Surrogate-model predictions

Pm-3m LaZn(110)/P63/mmc PtSn(10-11)
functional: surrogate r2SCAN+rVV10
separation work: 2.87 J/m²

P63mc beryllium oxide (11-20)/F-43m boron phosphide (110)
functional: surrogate r2SCAN+rVV10
separation work: 0.3 J/m²

P6/mmm ZrB2(0001) on I4/mmm Sr2TiO4(001)
functional: surrogate r2SCAN+rVV10
remark: this method failed a lab check: work of separation
separation work: 1.11 J/m²

Fm-3m Ca(100) on P4/nmm LaSF(001)
functional: surrogate r2SCAN+rVV10
remark: this method failed a lab check: work of separation
separation work: 1.13 J/m²

P-31m ditantalum nitride (0001)/R-3 magnesium titanate (0001)
functional: surrogate r2SCAN+rVV10
remark: this method failed a lab check: work of separation
separation work: 3.18 J/m²

P-6m2 ZrTe(10-10) on P63/mmc PtSb(10-11)
functional: surrogate r2SCAN+rVV10
separation work: 0.99 J/m²

Fm-3m CaS(100) on Pnnm In4Se3(010)
functional: surrogate r2SCAN+rVV10
separation work: 0.34 J/m²

Pm-3m CoGa(110)/R-3c Zr3O(10-11)
functional: surrogate r2SCAN+rVV10
separation work: 3.08 J/m²

Fm-3m titanium nitride (100)/P63/mmc SrCuAs(0001)
functional: surrogate r2SCAN+rVV10
remark: this method failed a lab check: work of separation
separation work: 0.61 J/m²

Fm-3m palladium(111)/Fd-3m ZrMo2(110)
functional: surrogate r2SCAN+rVV10
separation work: 5.14 J/m²

Fm-3m nickel disilicide (111)/Fddd BaAu2P4(001)
functional: surrogate r2SCAN+rVV10
remark: this method failed a lab check: work of separation
separation work: 1.61 J/m²

C2/c LaNbO4(010) on R-3m RbTmS2(10-14)
functional: surrogate r2SCAN+rVV10
separation work: 0.63 J/m²

F-43m indium arsenide (110)/Fm-3m barium sulfide (100)
functional: surrogate r2SCAN+rVV10
separation work: 0.37 J/m²

R-3c LaCuO3(01-12)/Pm-3m ZrIr3(100)
functional: surrogate r2SCAN+rVV10
separation work: 5.99 J/m²

Pm-3m ZrIr3(100)/I-4 CZTS(100)
functional: surrogate r2SCAN+rVV10
remark: this method failed a lab check: work of separation
separation work: 3.01 J/m²

Immm V3B4(001)/Fm-3m strontium fluoride (111)
functional: surrogate r2SCAN+rVV10
remark: this method failed a lab check: work of separation
separation work: 0.8 J/m²